Compound	Space group	Method	Result
Sn<sub>3</sub>Y<sub>2</sub>Ca<sub>3</sub>CO<sub>14</sub>	P4/mnc	ML-r2SCAN+SOC	spin-orbit-induced spin splitting in the conduction band 0 meV
NiAlCr<sub>6</sub>	P-3m1	ML-DFT-r2SCAN	imaginary dielectric function ε<sub>2</sub> (interband only) at 2 eV 25